Surrogate-model predictions

| Crystal | Symmetry | Case | Method | Remark | Result |
|---|---|---|---|---|---|
| zinc-blende GaAs | F-43m | complex of F in place of one As atom and the Ga vacancy | surrogate HSE06 | shallow levels aren't counted | +1/0 level relative to the VBM 0.11 eV |
| bulk 2H-WSe2 | - | Si_W substitutional defect with a single Hf atom replacing W as its nearest neighbour | ML-estimated HSE06 | shallow levels aren't counted | (-1/-2) level measured from the valence band maximum 0.62 eV |